NaBaP3O9 (P212121) by ML-DFT (r2SCAN) → shear modulus 24.2 GPa
Nb2MoSi2 (P4/mbm), (221) surface by ML-DFT (r2SCAN) → electron work function 4.39 eV
single-layer Bi₂Te₃/Mo(111) by ML-r2SCAN+rVV10 with HSE06 band edges (remark: this method failed a lab check) → n-SBH -0.73 eV
B2 H4 O6 Sr1 (Fdd2) by ML-DFT (r2SCAN) → predicted band gap Eg 6.21 eV